BiNi₉TeS₈ [P4/mmm, No. 123] was studied in ML-HSE06, where its estimated energy gap equals 0.00 eV.

Within ML-HSE06, MgPt2WO6 [R3] is found to have an estimated energy gap of 1.39 eV.

Within ML-HSE06, Rb₃SrV₄(PO₄)₈ [Cm, No. 8] is found to have an estimated energy gap of 1.56 eV.

Within ML-HSE06, Pd₃CaSe [Pmc2₁, No. 26] is found to have an estimated energy gap of 0.00 eV.